Predictions of a model fitted to DFT for known or invented materials (not simulated directly):

We ran ML-r2SCAN on Ca$_3$O$_5$Zn$_2$ (space group Cmc2$_1$, #36) and found that its E$_{coh}$ per atom is 4.88 eV/atom. We ran ML-r2SCAN on NbO$_6$Pb$_2$Tm (space group C2/c, #15) and found that its E$_{coh}$ per atom is 5.88 eV/atom.